Estimated by a model fitted to DFT

We ran ML-predicted HSE06 on a vacancy of O next to interstitial K in monoclinic HfO2 in P21/c and found that its binding energy (positive if they attract) (v_O(+1) + K_i(+1) → v_O–K_i(+2)) is 0.15 eV. We ran surrogate HSE06 on the Al-Cd pair (Al$_{Sn}$–Cd$_{Sn}$) in α-OSn and found that its binding energy (positive if they attract) (between neutral defects) is 0.16 eV. When the As-Ca pair (As$_{O}$–Ca$_{Ge}$) in rutile GeO$_{2}$ is calculated with estimated HSE06 (remark: shallow levels aren't counted), the transition level above valence band (+5/+3) is 0.67 eV. When La on Ga's site next to Mo on Ga's site in β-Ga2O3 in C2/m is calculated with ML-estimated HSE06, the binding energy (positive if they attract) (La_Ga(0) + Mo_Ga(+3) → La_Ga–Mo_Ga(+3)) is 0.12 eV. We ran ML-estimated HSE06 on Al on In's site next to Cu on In's site in bixbyite In2O3 in Ia-3 (remark: shallow levels aren't counted) and found that its transition level above valence band (+1/0) is 0.63 eV. When the Cd-vacancy pair (Cd$_{Al}$–v$_{N}$) in AlN is calculated with ML-HSE06 (remark: shallow levels aren't counted), the transition level above valence band (+1/0) is 1.34 eV. We ran ML-HSE06 on the Pd-K pair (Pd$_{Ge}$–K$_{i}$) in Ge and found that its binding energy (positive if they attract) (Pd_Ge(0) + K_i(+1) → Pd_Ge–K_i(+1)) is 0.29 eV. When P on Ti's site next to Te on O's site in anatase TiO2 in I41/amd is calculated with estimated HSE06, the binding energy (positive if they attract) (P_Ti(+1) + Te_O(+4) → P_Ti–Te_O(+5)) is 0.68 eV. When the Lu-Re pair (Lu$_{Ga}$–Re$_{Ga}$) in GaInO$_{4}$Zn in P2/m (ordered alloy phase) is calculated with ML-estimated HSE06 (remark: shallow levels aren't counted), the transition level below conduction band (+4/+3) is 1.75 eV. When the Cd-Mg pair (Cd$_{Si}$–Mg$_{Si}$) in alpha-quartz O$_{2}$Si is calculated with surrogate HSE06, the binding energy (positive if they attract) (Cd_Si(-2) + Mg_Si(-2) → Cd_Si–Mg_Si(-4)) is -2.59 eV. We ran surrogate HSE06 on the Ge-O pair (Ge$_{Sr}$–O$_{Sr}$) in antiferrodistortive O$_{3}$SrTi and found that its binding energy (positive if they attract) (Ge_Sr(+2) + O_Sr(+2) + h⁺ → Ge_Sr–O_Sr(+5)) is 0.47 eV. We ran ML-r²SCAN on the Te–vacancy pair moving on the O sublattice in corundum Al$_{2}$O$_{3}$ in R$\bar{3}$c (neutral) and found that its migration barrier is 4.92 eV.